monolayer MoSi2N4 on a Sn (100) electrode / ML-r2SCAN+rVV10 with HSE06 band edges (remark: this method failed a lab check) / ΦBn: 0.44 eV
LaAg2O4 (space group I41/a) / ML-r2SCAN meta-GGA (remark: without LO-TO splitting) / highest phonon wavenumber at q = 0 (without LO–TO splitting): 564 cm^-1